| Formula | Space group | Theory | Phonon contribution to the Helmholtz free energy (T = 200 K) [meV per atom] |
|---|---|---|---|
| orthorhombic Ba2BVO6 | Cmm2, no. 35 | ML-r²SCAN | 61 |
| monoclinic ordered SrGe0.5Si1.5O5 | P2_1, no. 4 | ML-r²SCAN | 75 |
| monoclinic Sr2FeTaO6 | P2_1/c, no. 14 | ML-r2SCAN+U | 44 |
| PrYO3 | Pnma | ML-r²SCAN | 39 |
| tetragonal RaIn2CoSe5 | I4/mcm, no. 140 | ML-r²SCAN | -13 |
| hexagonal Rh2Ga5 | P6_3/mmc, no. 194 | ML-r²SCAN | 3 |
| monoclinic MgBe12W2C2N10 | Cc, no. 9 | ML-r²SCAN | 104 |
| BiCrO3 | Pnma | ML-r²SCAN | 44 |
| orthorhombic Zr2Ti5Ge3 | Pnma, no. 62 | ML-r²SCAN | 18 |
| hexagonal Zn2SbTe2 | P6_3/mmc, no. 194 | ML-r2SCAN+rVV10 | -17 |
| tetragonal Tl2TeBr4 | I4/mmm, no. 139 | ML-r2SCAN+rVV10 | -42 |
| Nb2P | P-31m | ML-r²SCAN | 29 |
| orthorhombic TiSn2Se4 | Pbam, no. 55 | ML-r2SCAN+rVV10 | -11 |
| tetragonal Na2SrSb2O7 | I4/mmm, no. 139 | ML-r²SCAN | 48 |
| trigonal Al2TaS6 | P-31m, no. 162 | ML-r²SCAN | 28 |
| GeVO4 | Cmmm | ML-r2SCAN+U | 75 |
| orthorhombic Y3Pd2Ge3 | Cmcm, no. 63 | ML-r²SCAN | -1 |
| Al4Co2Hg3O12 | P63/mmc | ML-r²SCAN | 66 |
| monoclinic Sr2PdCu | P2_1/m, no. 11 | ML-r²SCAN | -19 |
| orthorhombic SrMoON2 | Pmc2_1, no. 26 | ML-r²SCAN | 55 |
| orthorhombic Y3Sc3Rh2S12 | Pna2_1, no. 33 | ML-r2SCAN+rVV10 | 25 |
| orthorhombic GaSbS3 | Pnma, no. 62 | ML-r2SCAN+rVV10 | 15 |
| IrAsRu | P213 | ML-r²SCAN | 12 |
| rhombohedral TiNb(PO4)3 | R3c, no. 161 | ML-r²SCAN | 86 |
| rhombohedral PtSnSe2 | R3m, no. 160 | ML-r²SCAN | -10 |
| monoclinic LiInGaI3 | P2_1/m, no. 11 | ML-r2SCAN+rVV10 | -32 |
| monoclinic Cd3Te2O | Cc, no. 9 | ML-r2SCAN+rVV10 | -10 |
| monoclinic C8H12Br4 | P2_1/c, no. 14 | ML-r2SCAN+rVV10 | 193 |
| orthorhombic TaCuSi | Pnma, no. 62 | ML-r²SCAN | 25 |
| cubic Ca8AuN4 | F-43m, no. 216 | ML-r²SCAN | 23 |
| TlCd2Br5 | I4/mcm | ML-r2SCAN+rVV10 | -33 |
| UTiTa2O10 | Fddd | ML-r²SCAN | 55 |